- Hf3RhPo2 [Pmma]: ML-r²SCAN+D4 energy of formation -0.6 eV/atom
- amorphous S48Si44Sb8: an ML model of a learned potential density 2.3 g/cm³
- stack with a mixed oxide of thulium (50%) and rubidium (50%) between amorphous SiO2 and amorphous HfO2: ML-DFT (r2SCAN) (remark: a learned potential made the glass; this method failed a lab check; the HfO2 is largely crystalline) threshold shift -1.15 V
- zircon-structured ZrSiO4 (100) covered by La (001): ML-r²SCAN+rVV10 with HSE06 band edges electron barrier 1.2 eV
- (010) CrGa3Te6 surface [Cm]: ML-DFT (r2SCAN) ionization energy 5.1 eV
- chromium diphosphide [C2/c]: ML-DFT (r2SCAN) energy of formation -0.3 eV/atom
- ordered YSe0.75S0.25 [P4/mmm]: ML-hybrid DFT (HSE06) estimated band gap 0.0 eV
- Ru3Pb electrode on HfSiO4: ML-DFT (r2SCAN) (remark: a learned potential made the glass) unrelaxed work of separation 0.2 J/m²
- cubic LaMg3 (111)/hexagonal WC (10-10) interface: ML-r²SCAN+rVV10 (remark: this method failed a lab check) work of separation 3.2 J/m²
- film of tetragonal CuMnAs (100) on hexagonal ZnS (0001)A [4H polytype]: ML-r²SCAN+rVV10 with HSE06 band edges (remark: this method failed a lab check) electron barrier 1.6 eV
- BeCsInS3 [P21/m]: ML-DFT (r2SCAN) energy of formation -1.1 eV/atom
- AlN4P3 [Pm], Al-site Co (Co_Al): an ML model of the study of a defect (r²SCAN, against HSE06's band edges) (remark: further charges may be stable) defect's formation energy in mid-gap, under the growth that favours it 1.7 eV
- Al3Co9Pt2Re2Y9 [Cmcm]: ML-DFT (r2SCAN) estimated band gap 0.0 eV
- Ca2Pt2Y [P4/mbm]: ML-hybrid DFT (HSE06) estimated band gap 0.0 eV
- amorphous B2O3-P2O5-La2O3 (molar ratio 38:35:27): ML-r²SCAN+rVV10 (remark: a learned potential made the glass) density 3.7 g/cm³
- amorphous SiO2-Al2O3-Lu2O3 (molar ratio 66.7:28:5.3): ML-r²SCAN+rVV10 (remark: a learned potential made the glass) Young's modulus 90 GPa
- magnesium silicon phosphide [I-42d]: ML-r²SCAN, quasi-harmonic to first order mean linear thermal expansion at 300 K by r2SCAN 4 10⁻⁶/K
- ScAu contact to H-terminated diamond (110): ML-r²SCAN with HSE06 band edges (remark: this method failed a lab check) electron barrier 4.8 eV
- cubic CdSe (100)/tetragonal Ca4As2O (101) interface, fit 3: ML-r²SCAN+rVV10 (remark: this method failed a lab check) work of separation 1.3 J/m²
- C11H13ClN2O2 [P21]: ML-r²SCAN+rVV10 hole mass 9 m_e
- Rb28ThW7S37 [P-1]: ML-hybrid DFT (HSE06) estimated band gap 1.8 eV
- Fe2ZrO5 [C2/c]: ML-DFT (r2SCAN) energy of formation -2.4 eV/atom
- Fm-3m Cu(111) on I-43d Bi4Ge3O12(110): ML-r²SCAN+rVV10 with HSE06 band edges (remark: this method failed a lab check) electron barrier 2.0 eV
- NaBiTeSe [R3m], temperature: 300: ML-DFT (r2SCAN) mean lattice thermal conductivity with one isotope of each element at 300 K by the Boltzmann equation in r2SCAN 1.1 W/(m K)